# Properties predicted by machine learning (not first-principles results)

tetragonal In2GeSe (space group I-42d, #122) was studied in ML-r²SCAN+rVV10, where its F_vib(298 K) equals -46 meV per atom.
Within ML-r²SCAN+U, orthorhombic magnesium metasilicate (MgSiO3) (space group Amm2, #38) is found to have a F_vib(298 K) of 74 meV per atom.
PtAmS3 (space group R-3) was studied in ML-r²SCAN+rVV10, where its F_vib(298 K) equals -17 meV per atom.
Within ML-r²SCAN+rVV10, tetragonal Cu2HgYTe4 (space group I-42m, #121) is found to have a F_vib(298 K) of -65 meV per atom.
cubic Li4Ga3Ge3O12I (space group P-43n, #218) was studied in ML-r2SCAN, where its F_vib(298 K) equals 44 meV per atom.
monoclinic ZnBe(SeO4)2 (space group Cm, #8) was studied in ML-r2SCAN, where its F_vib(298 K) equals 54 meV per atom.
HgAsN (space group P3m1) was studied in ML-r²SCAN+rVV10, where its F_vib(298 K) equals -34 meV per atom.
NaTl2MoF6 (space group Fm-3m) was studied in ML-r²SCAN+U, where its F_vib(298 K) equals -29 meV per atom.
Within ML-r2SCAN, La6Mn3Ag3As6Ir3O13 (space group R3) is found to have a F_vib(298 K) of -4 meV per atom.
LiYSe2 (space group R-3m) was studied in ML-r²SCAN+rVV10, where its F_vib(298 K) equals -30 meV per atom.
orthorhombic PtSiBi (space group Pbca, #61) was studied in ML-r2SCAN, where its F_vib(298 K) equals -27 meV per atom.
orthorhombic Sr3P4 (space group Fdd2, #43) was studied in ML-r2SCAN, where its F_vib(298 K) equals -16 meV per atom.
La6BiO12 (space group R-3) was studied in ML-r2SCAN, where its F_vib(298 K) equals 9 meV per atom.
Within ML-r2SCAN, triclinic In2AlAsP2 (space group P1, #1) is found to have a F_vib(298 K) of -7 meV per atom.
Within ML-r2SCAN, rhombohedral TiSr3RuO6 (space group R-3c, #167) is found to have a F_vib(298 K) of 25 meV per atom.
Within ML-r2SCAN, orthorhombic RbEr2Na3S5 (space group Cmcm, #63) is found to have a F_vib(298 K) of -22 meV per atom.
hexagonal scandium monotelluride (ScTe) (space group P-6m2, #187) was studied in ML-r2SCAN, where its F_vib(298 K) equals -30 meV per atom.
cubic La3In2Ga3O12 (space group Ia-3d, #230) was studied in ML-r2SCAN, where its F_vib(298 K) equals 32 meV per atom.
Within ML-r2SCAN, LaPt3SO3F10 (space group P-1) is found to have a F_vib(298 K) of 21 meV per atom.
Within ML-r2SCAN, orthorhombic CaAl2HfO6 (space group Pbcn, #60) is found to have a F_vib(298 K) of 56 meV per atom.
rhombohedral Mg7Tl8ZnAs8 (space group R3, #146) was studied in ML-r2SCAN, where its F_vib(298 K) equals -59 meV per atom.
Within ML-r2SCAN, tetragonal Sc6Ga6N11 (space group P42/mnm, #136) is found to have a F_vib(298 K) of 44 meV per atom.
Within ML-r2SCAN, cubic Fe2Ta3Si (space group Fd-3m, #227) is found to have a F_vib(298 K) of -11 meV per atom.
Within ML-r2SCAN, rhombohedral silver(I) metaphosphate (AgPO3) (space group R3c, #161) is found to have a F_vib(298 K) of 42 meV per atom.